formula & space group & case & method & remark & transition level ε(-1/0) measured from the VBM [eV] \\
\hline
RhGeTe & Pbca, #61 & As_Te defect & ML-r²SCAN with HSE06 band edges & further charges may be stable & 0.0 \\
AlVO4 & Cmcm & Ni on Al's site & ML-HSE & further charges may be stable & 1.3 \\
Hf3SiO8 & I-42m, #121 & Ga_Si defect & ML-HSE & further charges may be stable & 0.6 \\
Li2BeGeS4 & C2221, #20 & Va_Li defect & ML-HSE & further charges may be stable & 0.7 \\
InFeCuAgSe4 & I-4, #82 & Br_Se defect & ML-r²SCAN+rVV10 with HSE06 band edges & further charges may be stable & 1.2 \\
Ge3O4 & P42/mbc, #135 & Cl_O defect & ML-r²SCAN with HSE06 band edges & further charges may be stable & 2.5 \\
Mg3Al3N5 & R3m & Al vacancy & ML-r²SCAN with HSE06 band edges & further charges may be stable & 1.0 \\
TiSn3O8 & Immm & Al on Ti's site & ML-r²SCAN with HSE06 band edges & further charges may be stable & 0.8 \\
InAl2As3 & Cc, #9 & Mg_In defect & ML-DD-RSH-CAM & further charges may be stable & 0.0 \\
Ca2Al2Hf2O9 & Pbcn, #60 & Gd_Hf defect & ML-r²SCAN with HSE06 band edges & further charges may be stable; 4f levels left out & 1.4 \\
SrAg2MgV2O8 & P-3 & Li on Mg's site & ML-r²SCAN with HSE06 band edges & further charges may be stable & 0.9 \\
Sr3SiO & Pnma & B on O's site & ML-HSE & further charges may be stable & 0.2 \\